Estimates for ideal, clean interfaces

Calculations on rhombohedral ZrCl₂(0001) with a D019 Ti₃Al(101̄0) overlayer with ML-estimated r2SCAN+rVV10 (remark: this method failed a lab check: work of separation) yield a work of separation of 0.45 J/m².

Calculations on tetragonal TiH₂(112) with a MAX-phase Ti₂GaN(101̄0) overlayer with ML-estimated r2SCAN+rVV10 yield a work of separation of 1.46 J/m².

Calculations on H-phase Ti₂AlN(0001) with a rhombohedral Sb(0001) overlayer with ML-estimated r2SCAN+rVV10 yield a work of separation of 2.48 J/m².

Calculations on the CaF₂(110)–Ni(001) interface with ML-estimated r2SCAN+rVV10 (remark: this method failed a lab check: a work of adhesion's change between two substrates) yield a work of separation of 0.67 J/m².

With ML-estimated r2SCAN+rVV10, we obtain for Fm-3m Cu(100) on Fm-3m Au(111) a work of separation of 3.04 J/m².

Calculations on tetragonal Ga₂AsP(112) [zincblende (110)] with an orthorhombic BaAu₂P₄(001) overlayer with ML-estimated r2SCAN+rVV10 yield a work of separation of 1.06 J/m².

With ML-estimated r2SCAN+rVV10, we obtain for P42/mmc PtS(101) on F-43m BN(100) a work of separation of 1.86 J/m².

With ML-estimated r2SCAN+rVV10, we obtain for Fm-3m GdSb(100) on F-43m GaAs(110) (remark: this method failed a lab check: work of separation) a work of separation of 0.9 J/m².

With ML-estimated r2SCAN+rVV10, we obtain for P6/mmm TiB2(10-12) on Fm-3m TiC(100) a work of separation of 4.2 J/m².

Calculations on Pa-3 PdAs2(111) on R-3 ZnGeO3(0001) with ML-estimated r2SCAN+rVV10 (remark: this method failed a lab check: work of separation) yield a work of separation of 0.99 J/m².

Calculations on orthorhombic ZnCl₂(100) with an orthorhombic Y₄C₅(100) overlayer with ML-estimated r2SCAN+rVV10 (remark: this method failed a lab check: work of separation) yield a work of separation of 1.45 J/m².

Calculations on Bi(0001) on V2C(110) (ζ-Fe2N structure) with ML-estimated r2SCAN+rVV10 (remark: this method has passed no lab check, and failed one on pairs that react) yield a work of separation of 2.04 J/m².